Every entry in this file is a machine-learned estimate of what the listed functional would return, not a calculated or measured result. Some random noise has been added.

The surrogate hybrid DFT (HSE06) value of the pair binding energy (neutral pair from neutral constituents, isolated defects minus complex) for Cuᵢ-Niᵢ in C-type Sc₂O₃ is 0.68 eV.
The pairing energy (neutral defects, positive = bound) for C on N's site next to interstitial Au in BN (F-43m), according to surrogate hybrid DFT (HSE06), is 3.4 eV.
Next is Ag on In's site next to interstitial Au in bixbyite In2O3 (Ia-3), where surrogate hybrid DFT (HSE06) puts the Eb (neutral defects, > 0 is attractive) at 1.49 eV.
Evaluating the pair binding strength (energy by which the neutral pair lies below its separate neutral constituents) for 1L MoTe$_{2}$ containing the chromium adatom and a single lithium atom replacing Te as nearest neighbours with surrogate hybrid DFT (HSE06) gives 0.6 eV.
Q: What is the surrogate hybrid DFT (HSE06) complex binding energy (neutral defects, energy released on pairing) for the Va(O)–Cl(O) center in monoclinic ZrO₂? A: 0.27 eV.
Surrogate hybrid DFT (HSE06) predicts the binding energy of the complex (energy released on pairing) for neutral pair from neutral constituents for a C dopant on an In site paired with an Au interstitial defect in bixbyite diindium trioxide to be 1.7 eV.
The surrogate hybrid DFT (HSE06) data give the E_b (positive = bound) for neutral defects for a pair made of Sb at the N position and a Ga monovacancy in alpha-gallium nitride as 6.5 eV.
The surrogate hybrid DFT (HSE06) data give the pair binding energy (isolated defects minus complex) for neutral pair from neutral constituents for a Re_Al-Si_O pair in corundum (Al2O3) as about 2.2 eV.
Here the binding energy of the complex (> 0 is attractive) for neutral defects for interstitial C next to interstitial vanadium in 4H-SiC (P63mc) is given by surrogate hybrid DFT (HSE06) as 2.34 eV.
Surrogate hybrid DFT (HSE06) predicts the binding energy (positive if they attract) (between neutral defects) for a pair made of Hf in an interstitial position and Na replacing Zn in B4 zinc(II) oxide to be 4.1 eV.
When O on S's site next to interstitial Nb in 2H-MoS2 (P63/mmc) is treated with surrogate hybrid DFT (HSE06), the association energy for neutral defects (isolated defects minus complex) is 0.81 eV.
